ML-r2SCAN+rVV10 predicts that orthorhombic Cs₂SmP₂S₇ (Pca2₁) has an E_f of -1.2 eV/atom.
ML-B3LYP predicts that monoclinic K₂PbSc₂O₆ (C2/m) has an E_f of -2.5 eV/atom.
ML-r2SCAN+rVV10 gives trigonal Hg₆IrPd₂Se₉ (P3̄1m) an E_f of -0.2 eV/atom.
ML-r2SCAN gives La3Cu3Ga (C2/m) an E_f of -0.3 eV/atom.
ML-r2SCAN+rVV10 predicts that monoclinic CsBaPTe₄ (P2₁/m) has an E_f of -0.9 eV/atom.
ML-r2SCAN+rVV10 gives monoclinic C₁₄H₁₈BrNOS (P2₁) an E_f of -0.1 eV/atom.
ML-r2SCAN predicts that monoclinic Mo₃Sc (P2/m) has an E_f of 0.0 eV/atom.
ML-r2SCAN gives cubic Sr₂AuAs (Fm3̄m) an E_f of -1.1 eV/atom.
ML-r2SCAN gives Sc3MgRh2 (P4/mmm) an E_f of -0.7 eV/atom.
ML-r2SCAN predicts that rhombohedral Ba₂Y₆Zn₄Ni₃Rh₃ (R3m) has an E_f of -0.5 eV/atom.
ML-r2SCAN gives monoclinic Sc₄TeSe (P2₁/m) an E_f of -1.0 eV/atom.
ML-r2SCAN gives Ba36Sr10Nb5Ir6 (P-3) an E_f of -0.1 eV/atom.
ML-r2SCAN predicts that tetragonal In₃MoN₅ (I4/mcm) has an E_f of 0.0 eV/atom.
ML-r2SCAN gives tetragonal TiZn₂Ga₂CoCu₂ (I4mm) an E_f of -0.2 eV/atom.
ML-OFR2 gives tetragonal Sc₂ZrAgN (P4/mmm) an E_f of -1.0 eV/atom.
ML-r2SCAN predicts that rhombohedral YSi₂As₉Sn₃Se₃ (R3) has an E_f of -0.4 eV/atom.